yttrium oxysulfate (Y2O2(SO4)) (C2/c, no. 15)
functional: ML-r²SCAN
vibrational free energy at 600 K: -21 meV/atom

NbO9ScV2 (Cc, no. 9), interstitial H atom, optimal growth conditions for forming the defect
functional: ML-r2SCAN with HSE06 band edges
remark: further charges may be stable
energy of formation for net charge +1 with the electron chemical potential at the VBM: -2.4 eV

BiMgNa6 (C2/m, no. 12)
functional: ML-r²SCAN
absorption cross section per unit volume of a small sphere in water from 400 to 700 nm: 31 μm²/μm³

Ir12P7Si2 (P-6, no. 174)
functional: ML-r²SCAN
interband ε_2 at 5 eV: 13